These calculated values have been blurred a little, so none is exact

ferroelectric orthorhombic HfO2, Al at a Hf site paired with Y in place of one Hf atom | approximate HSE06 | pair binding energy at total charge -2 -0.38 eV
B4 ZnO, vacancy of O next to interstitial H | approximate HSE06 | complex binding energy, v_O(+2) + H_i(+1) → v_O–H_i(+3) -0.84 eV
β-Si3N4, Si_N-Ti_Si pair | approximate HSE06 | stabilization energy of the pair in Si_N(+1) + Ti_Si(0) → Si_N–Ti_Si(+1) 0.28 eV
4H-SiC (P63mc), substitutional F on the C sublattice next to Si at a C site | approximate HSE06 | binding energy for F_C(0) + Si_C(0) → F_C–Si_C(0) 1.85 eV
hexagonal La2O3, Zr_La-O_i complex | approximate HSE06 (remark: the host may rearrange around Zr_La–O_i(-3)) | binding energy of the -3 complex 0.67 eV
InGaZnO4 (P2/m), nearest-neighbor pair of a vacant O site and a vacant In site, an ordered alloy | approximate HSE06 | complex binding energy for total charge 0 2.25 eV
ZB GaAs, single Si atom replacing As immediately neighbouring substitutional Be on the Ga site | approximate HSE06 | binding energy of the neutral pair -0.03 eV
α-Al2O3, one Zr atom in place of a host Al atom as a nearest neighbour of one F atom in place of a host O atom | approximate HSE06 | energy gain upon F_O(-1) + Zr_Al(-1) → F_O–Zr_Al(-2) 2.45 eV
diamond cubic Si (Fd-3m), 1NN complex of the Sb_Si substitutional defect with Ni at an interstitial site | approximate HSE06 | Fermi-level-dependent binding energy at mid-gap -0.16 eV
CuAu-I ordered InGaAs2 (P-4m2), Si_In-Sn_In pair, an ordered alloy | approximate HSE06 | binding energy with pair and constituents neutral -0.49 eV
bixbyite In2O3 (Ia-3), W_In-V_In complex | approximate HSE06 | binding energy (Fermi level at the conduction band's bottom) 3.82 eV
β-Ga2O3 (C2/m), Cl substituting for O as a nearest neighbour of Ge on the Ga sublattice | approximate HSE06 | binding energy associated with Cl_O(+1) + Ge_Ga(+1) + 2 e⁻ → Cl_O–Ge_Ga(0) 0.34 eV